Machine-learning estimates, not calculations

Formula; Theory; Remark; W_sep [J/m²]
zirconium(10-10) [P6₃/mmc] on gallium fluoride (01-12) [R-3c]; ML-estimated r2SCAN+rVV10; this method failed a lab check: work of separation; 2.66
cadmium(10-10) [P6₃/mmc] on alumina(01-12) [R-3c]; ML-estimated r2SCAN+rVV10; this method failed a lab check: work of separation; 0.62
BaNb₄O₆(001) [P4/mmm] on HoTl(100) [Pm-3m]; ML-estimated r2SCAN+rVV10; -; 2.72
Ba₃Nb₂O₈(01-12) [R-3m] on strontium carbonate (001) [Pnma]; ML-estimated r2SCAN+rVV10; -; 0.88
RbHoO₂(10-14) [R-3m] on magnesium chloride (0001) [P-3m1]; ML-estimated r2SCAN+rVV10; -; 0.28
Fm-3m Co2FeAl(111) on P-6m2 WC(10-10); ML-estimated r2SCAN+rVV10; -; 4.6
copper(110) [Fm-3m] on V₈N(100) [P4₂/mnm]; ML-estimated r2SCAN+rVV10; -; 4.26
I4/mcm Zr2Ni(110) on P63/mmc Ho(0001); ML-estimated r2SCAN+rVV10; -; 3.13
I4/mmm TiGa3(112) on Fm-3m YH2(111); ML-estimated r2SCAN+rVV10; -; 1.84
HoMg(110) [Pm-3m] on actinium oxide (01-11) [P-3m1]; ML-estimated r2SCAN+rVV10; this method failed a lab check: work of separation; 1.25
cobalt(10-10) [P6₃/mmc] on yttrium tantalate (010) [P2/c]; ML-estimated r2SCAN+rVV10; this method failed a lab check: work of separation; 0.89
nickel arsenide (10-10) [P6₃/mmc] on magnesium bismuthate (101) [P4₂/mnm]; ML-estimated r2SCAN+rVV10; this method failed a lab check: work of separation; 2.6
copper aluminum ditelluride (110) [I-42d] on lead selenide (110) [Fm-3m]; ML-estimated r2SCAN+rVV10; -; 0.86
HoMg(100) [Pm-3m] on magnesium silicide (110) [Fm-3m]; ML-estimated r2SCAN+rVV10; this method failed a lab check: work of separation; 1.92
rubidium sulfide (111) [Fm-3m] on Ca₃SnO(110) [Pm-3m]; ML-estimated r2SCAN+rVV10; -; 0.6
P-3m1 CaCd2As2(10-11) on P42/ncm AuBr(001); ML-estimated r2SCAN+rVV10; -; 0.29
dimolybdenum carbide (101) [Pbcn] on Zr₂N₂S(0001) [P6₃/mmc]; ML-estimated r2SCAN+rVV10; this method failed a lab check: work of separation; 2.74
lanthanum oxide (0001) [P-3m1] on NaTmS₂(0001) [R-3m]; ML-estimated r2SCAN+rVV10; -; 0.62
aluminum(100) [Fm-3m] on neodymium hexaboride (111) [Pm-3m]; ML-estimated r2SCAN+rVV10; -; 1.36
Pt₃Sn(111)/N-terminated ε-TaN-structured tantalum nitride (11−21); ML-estimated r2SCAN+rVV10; this method has passed no lab check, and failed one on pairs that react; 2.45
copper(I) iodide (111)B [F-43m] on strontium chloride (111) [Fm-3m]; ML-estimated r2SCAN+rVV10; -; 0.2
lanthanum oxyselenide (0001) [P-3m1] on calcium pyrovanadate (101) [P-1]; ML-estimated r2SCAN+rVV10; -; 0.84
R-3m PdCoO2(0001) on Fm-3m ScS(100); ML-estimated r2SCAN+rVV10; -; 4.5
CuAu(101)/Al-terminated Ta₂AlC(0001); ML-estimated r2SCAN+rVV10; this method has passed no lab check, and failed one on pairs that react; 3.11